Machine-learning estimates, not calculations

With ML-estimated hybrid DFT (HSE06), we obtain for a pair made of a scandium atom occupying an aluminum lattice site and a beryllium interstitial in wurtzite aluminum nitride (space group P6<sub>3</sub>mc) a binding energy (positive if they attract) (Sc_Al(0) + Be_i(0) → Sc_Al–Be_i(0)) of 0.51 eV.